Learned estimates of DFT results for real and hypothetical materials.

With ML-r2SCAN, we obtain for PbTi2O5 (Pmmn, No. 59) an electronic permittivity of 4.83.
With ML-r2SCAN+rVV10 with HSE06 band edges, we obtain for I-42d CuAlS2(110) on I-42d CuBS2(110) a valence offset (film less substrate) of -0.06 eV.
With ML-r2SCAN, we obtain for Ga2O3-Y2O3-La2O3 glass (31 mol% Y2O3 and 10 mol% La2O3, balance Ga2O3) (remark: a learned potential made the glass) a static dielectric constant of 15.1.
With ML-r2SCAN+rVV10, we obtain for Rh30H15IN9 (P1, No. 1) an estimated band gap of 0.00 eV.